Surrogate-model predictions

diamond cubic Si, chromium–sodium complex (Cr(i)–Na(i)) by surrogate HSE06 → complex binding energy (energy cost of separating the pair) for neutral pair from neutral constituents 0.3 eV
beta-Ga2O3 (C2/m, monoclinic), niobium–chromium complex (Nb(Ga)–Cr(i)) by ML-predicted HSE06 → complex binding energy (energy cost of separating the pair) for Nb(Ga)× + Cr(i)× → (Nb(Ga)-Cr(i))× 0.55 eV
zinc-blende InP (F-43m, cubic), fluorine–nitrogen complex (F(i)–N(i)) by ML-HSE06 → complex binding energy (energy cost of separating the pair) for F(i)• + N(i)• → (F(i)-N(i))•• 0.49 eV
bixbyite In2O3 (Ia-3), La on In's site next to Si on O's site by ML-estimated HSE06 → complex binding energy (energy cost of separating the pair) for La(In)× + Si(O)•••• → (La(In)-Si(O))•••• 0.44 eV
baddeleyite-type HfO2, vacancy–chromium complex (V(Hf)–Cr(i)) by estimated HSE06 → complex binding energy (energy cost of separating the pair) for V(Hf)′′′′ + Cr(i)• → (V(Hf)-Cr(i))′′′ 3.23 eV
monoclinic ZrO2 (P2_1/c, monoclinic), gallium–indium complex (GaO–InZr) by ML-HSE06 → complex binding energy (energy cost of separating the pair) for Fermi energy at the conduction band edge 0.09 eV
wurtzite ZnO (P63mc), Mg on Zn's site next to Mo on Zn's site by ML-predicted HSE06 → complex binding energy (energy cost of separating the pair) for Mg(Zn)× + Mo(Zn)••• → (Mg(Zn)-Mo(Zn))••• -0.1 eV
hexagonal GaN, oxygen–beryllium complex (O(N)–Be(i)) by ML-HSE06 → complex binding energy (energy cost of separating the pair) for Fermi energy at the conduction band edge 0.04 eV
hexagonal La2O3, sodium–vacancy complex (NaLa–VO) by estimated HSE06 → complex binding energy (energy cost of separating the pair) for Na(La)′′ + V(O)× → (Na(La)-V(O))′′ -0.02 eV
corundum (Al2O3), fluorine–tin complex (FO–SnAl) by estimated HSE06 → complex binding energy (energy cost of separating the pair) for F(O)• + Sn(Al)• → (F(O)-Sn(Al))•• -0.59 eV
zinc-blende CdTe, lanthanum–fluorine complex (La(Cd)–F(i)) by ML-estimated HSE06 → complex binding energy (energy cost of separating the pair) for Fermi energy at the valence band edge 0.18 eV
rutile (TiO2), carbon–strontium complex (CO–SrTi) by surrogate HSE06 → complex binding energy (energy cost of separating the pair) for C(O)•••••• + Sr(Ti)′′ → (C(O)-Sr(Ti))•••• 1.16 eV
molybdenite (MoS2) (P6_3/mmc, hexagonal), bromine–magnesium complex (BrS–MgMo) by ML-predicted HSE06 → complex binding energy (energy cost of separating the pair) for Br(S)• + Mg(Mo)′′ → (Br(S)-Mg(Mo))′ 1.27 eV
3C-SiC (F-43m), C on Si's site next to Te on C's site by ML-estimated HSE06 → complex binding energy (energy cost of separating the pair) for C(Si)× + Te(C)•• + e⁻ → (C(Si)-Te(C))• 1.65 eV
α-SnO (P4/nmm), Al on Sn's site next to K on Sn's site by estimated HSE06 → complex binding energy (energy cost of separating the pair) for Al(Sn)′ + K(Sn)′ → (Al(Sn)-K(Sn))′′ -0.01 eV
CaF2 (Fm-3m, cubic), lithium–silicon complex (LiCa–SiCa) by ML-HSE06 → complex binding energy (energy cost of separating the pair) for Fermi energy at the conduction band edge -0.27 eV
zinc-blende Si0.5Ge0.5 (F-43m, cubic), nitrogen–oxygen complex (NGe–OSi), alloy with ordered site occupancy by estimated HSE06 → complex binding energy (energy cost of separating the pair) for N(Ge)× + O(Si)× → (N(Ge)-O(Si))× 1.84 eV
2H-WSe2, beryllium–vacancy complex (BeW–VW) by estimated HSE06 → complex binding energy (energy cost of separating the pair) for neutral pair from neutral constituents 1.64 eV
CuAu-I ordered In0.5Ga0.5As, boron–selenium complex (BGa–SeAs), alloy with ordered site occupancy by ML-predicted HSE06 → complex binding energy (energy cost of separating the pair) for neutral pair from neutral constituents -0.2 eV
c-BN, aluminum–niobium complex (AlB–NbB) by ML-HSE06 → complex binding energy (energy cost of separating the pair) for Al(B)× + Nb(B)• → (Al(B)-Nb(B))• 0.16 eV
zinc-blende ZnS (F-43m), W on Zn's site next to interstitial H by ML-estimated HSE06 → complex binding energy (energy cost of separating the pair) for W(Zn)• + H(i)′ → (W(Zn)-H(i))× 1.41 eV
tetragonal SrTiO3 (I4/mcm, tetragonal), carbon–manganese complex (CO–MnTi) by ML-estimated HSE06 → complex binding energy (energy cost of separating the pair) for C(O)•••••• + Mn(Ti)• → (C(O)-Mn(Ti))••••••• 0.4 eV
wurtzite AlN (P6_3mc, hexagonal), manganese–nickel complex (MnAl–NiAl) by estimated HSE06 → complex binding energy (energy cost of separating the pair) for Fermi energy at mid-gap -0.24 eV
Si2N2O (Cmc21), Ge on Si's site next to Mg on Si's site by ML-HSE06 → complex binding energy (energy cost of separating the pair) for Ge(Si)× + Mg(Si)• → (Ge(Si)-Mg(Si))• 0.29 eV